crystal, functional, remark, n-SBH [eV]
B2 HoRh(110) on a rhombohedral CaSnF6(01-12) substrate, ML-r2SCAN+rVV10 with HSE06 band edges, this method failed a lab check; 4f levels left out, 0.5
"L12 NbIr3(100) on a zinc-blende BeTe(100) substrate, fit 2", ML-r2SCAN+rVV10 with HSE06 band edges, this method failed a lab check, 2.1
fcc Ag(111) on a rock-salt NaH(100) substrate, ML-r2SCAN+rVV10 with HSE06 band edges, this method failed a lab check, 2.1
antifluorite Rh2P(110) on a hexagonal PbI2(0001) [4H polytype] substrate, ML-r2SCAN+rVV10 with HSE06 band edges, this method failed a lab check, -0.1